ML estimates for materials that may not exist

Calculations on gadolinium vacancy migration in SnFe₇V₃Gd₇Te₇O₅₀ (P-1) (ion charge: 3, path: the easiest) with ML-HSE06 on a learned potential's paths yield a diffusion energy barrier of 2.99 eV. Calculations on calcium vacancy migration in Fe₆Ca₂O₁₁ (Pnnm) (ion charge: 2, path: the easiest) with ML-r²SCAN on a learned potential's paths yield a diffusion energy barrier of 1.08 eV. Calculations on sulfur vacancy migration in copper(II) sulfide (CuS) (P6₃mc) (ion charge: -2, path: the easiest) with ML-r²SCAN on a learned potential's paths yield a diffusion energy barrier of 0.81 eV. With ML-r²SCAN on a learned potential's paths, we obtain for barium vacancy migration in BiAu₂Ba₆ (Immm) (path: the easiest) a diffusion energy barrier of 0.51 eV. With ML-r²SCAN on a learned potential's paths, we obtain for O migration by the vacancy mechanism in LiBa2B5O10 (P21/m) (charge: -2, path: the easiest) a diffusion energy barrier of 0.77 eV. Calculations on yttrium vacancy migration in yttrium scandate (YScO₃) (Pnma) (ion charge: 3, path: the easiest) with ML-HSE06 on a learned potential's paths yield a diffusion energy barrier of 3.28 eV. Calculations on N migration by the vacancy mechanism in Ti7SiN8 (Fm-3m) (path: the easiest) with ML-r²SCAN on a learned potential's paths yield a diffusion energy barrier of 2.81 eV. With ML-HSE06 on a learned potential's paths, we obtain for oxygen vacancy migration in Ra₃Si₆O₉N₄ (P3) (ion charge: -2, path: the easiest) a diffusion energy barrier of 1.04 eV. With ML-r²SCAN on a learned potential's paths, we obtain for boron vacancy migration in SnSrB₂S₆ (R-3) (ion charge: 2, path: the easiest) a diffusion energy barrier of 1.13 eV. Calculations on neodymium vacancy migration in Sc₂NdB₃O₉ (Imma) (ion charge: 3, path: the easiest) with ML-r²SCAN on a learned potential's paths yield a diffusion energy barrier of 3.16 eV. With ML-r²SCAN on a learned potential's paths, we obtain for silicon vacancy migration in scandium monosilicide (ScSi) (Cmcm) (path: the easiest) a diffusion energy barrier of 0.72 eV. Calculations on oxygen vacancy migration in IrMgGdO₄ (Cmcm) (path: the easiest) with ML-r²SCAN on a learned potential's paths yield a diffusion energy barrier of 1.24 eV. With ML-HSE06 on a learned potential's paths, we obtain for S migration by the interstitial mechanism in CsBeVS3 (Pnma) (path: the easiest) a diffusion energy barrier of 0.57 eV. Calculations on oxygen vacancy migration in V₃SnO₈ (Cm) (ion charge: -2, path: the easiest) with ML-r²SCAN+U on a learned potential's paths yield a diffusion energy barrier of 0.57 eV. With ML-r²SCAN+U on a learned potential's paths, we obtain for Ba migration by the vacancy mechanism in VMoBa2 (R-3m) (path: the easiest) a diffusion energy barrier of 0.50 eV. Calculations on bromine vacancy migration in MoDyO₄Br (C2/m) (ion charge: -1, path: the easiest) with ML-r²SCAN on a learned potential's paths yield a diffusion energy barrier of 1.06 eV.